Surrogate-model predictions

TiB2(10-12)/Co2MnSn(100) interface | ML-estimated r²SCAN+rVV10 | work of separation: 5 J/m²
ZrS3(001)/Li3NbO4(110) interface | ML-estimated r²SCAN+rVV10 | work of separation: 0.25 J/m²
CaF2(111)/NaF(100) interface | ML-estimated r²SCAN+rVV10 | work of separation: 0.44 J/m²
YMg(100)/PtGe2(010) interface | ML-estimated r²SCAN+rVV10 | work of separation: 3.13 J/m²
Ta(110)/SrRuO3(010) interface | ML-estimated r²SCAN+rVV10 | work of separation: 5.65 J/m²
Pt3Sn(111) on a HfO2(001) (baddeleyite type) substrate | ML-estimated r²SCAN+rVV10 (remark: this method failed a lab check: a work of adhesion's change between two substrates) | work of separation: 1.11 J/m²
TaO2(101)/TiTe2(0001) interface | ML-estimated r²SCAN+rVV10 | work of separation: 0.67 J/m²
Hf2Ge(101)/TiAl3(112) interface | ML-estimated r²SCAN+rVV10 | work of separation: 2.95 J/m²
Ce(001) on a rutile-type MgF2(110) substrate | ML-estimated r²SCAN+rVV10 (remark: this method failed a lab check: a work of adhesion's change between two substrates) | work of separation: 0.83 J/m²
C2/m TiO(20-1) on Fm-3m KH(100) | ML-estimated r²SCAN+rVV10 (remark: this method failed a lab check: work of separation) | work of separation: 1.01 J/m²
TiSb2(101)/TaNi2(112) interface | ML-estimated r²SCAN+rVV10 | work of separation: 3.14 J/m²
Ti(0001) on a rutile-type ZnF2(110) substrate | ML-estimated r²SCAN+rVV10 (remark: this method failed a lab check: a work of adhesion's change between two substrates) | work of separation: 2.33 J/m²
P-6m2 WC(10-10) on R-3m Ba3Nb2O8(01-12) | ML-estimated r²SCAN+rVV10 (remark: this method failed a lab check: work of separation) | work of separation: 0.78 J/m²
Ba2Nb5O9(001)/Nb3Au(100) interface | ML-estimated r²SCAN+rVV10 | work of separation: 2.09 J/m²
P63/mmc ScTe(10-11) on Im-3m Cr(100) | ML-estimated r²SCAN+rVV10 | work of separation: 2.03 J/m²
ScAs(100)/CdTe(110) interface | ML-estimated r²SCAN+rVV10 (remark: this method failed a lab check: work of separation) | work of separation: 0.39 J/m²
LuIr2(100)/MgAu(110) interface | ML-estimated r²SCAN+rVV10 | work of separation: 2.74 J/m²
Ti5Si3(10-11)/YbIn(110) interface | ML-estimated r²SCAN+rVV10 | work of separation: 2.34 J/m²
InP(110)/WS2(0001) interface | ML-estimated r²SCAN+rVV10 | work of separation: 0.24 J/m²
Fe3Al2Si4(021)/Ti(10-10) interface | ML-estimated r²SCAN+rVV10 | work of separation: 4.57 J/m²
Pn-3m Ag2O(110) on Fm-3m Na2Se(110) | ML-estimated r²SCAN+rVV10 | work of separation: 1.03 J/m²
Ba(110) on a zircon-type YVO4(100) substrate | ML-estimated r²SCAN+rVV10 (remark: this method failed a lab check: a work of adhesion's change between two substrates) | work of separation: 1.23 J/m²
Ce(001) on a N-terminated antiperovskite-type Ti3AlN(111) substrate | ML-estimated r²SCAN+rVV10 (remark: this method has passed no lab check, and failed one on pairs that react) | work of separation: 2.99 J/m²
NbGa3(001)/ZnTe(110) interface | ML-estimated r²SCAN+rVV10 (remark: this method failed a lab check: work of separation) | work of separation: 1 J/m²
Th(111)/V3B4(110) interface | ML-estimated r²SCAN+rVV10 | work of separation: 3.67 J/m²
Co2FeAl(100)/Al(110) interface | ML-estimated r²SCAN+rVV10 | work of separation: 4.68 J/m²
FeRh(100)/Y2BiO2(001) interface | ML-estimated r²SCAN+rVV10 | work of separation: 2.59 J/m²
Pd(110)/Si2N2O(010) interface | ML-estimated r²SCAN+rVV10 (remark: this method failed a lab check: work of separation) | work of separation: 2.13 J/m²
Ni3Ge(100)/Ru(0001) interface | ML-estimated r²SCAN+rVV10 | work of separation: 5.05 J/m²
Cu3VS4(100)/Ag2O3(010) interface | ML-estimated r²SCAN+rVV10 | work of separation: 1.62 J/m²
Pm-3m SrHg(110) on Immm Rb2PtS2(011) | ML-estimated r²SCAN+rVV10 (remark: this method failed a lab check: work of separation) | work of separation: 0.48 J/m²
ThRh3(100)/RuS2(100) interface | ML-estimated r²SCAN+rVV10 (remark: this method failed a lab check: work of separation) | work of separation: 3.06 J/m²